Neural-network predictions for real and hypothetical materials:

At the ML model of a dielectric-dependent hybrid + spin-orbit coupling level, SrGeO3/BiGaO3 on SrGeO3(001) (remark: this method failed a lab check) shows an electron barrier from the first layer into the second of 1.8 eV.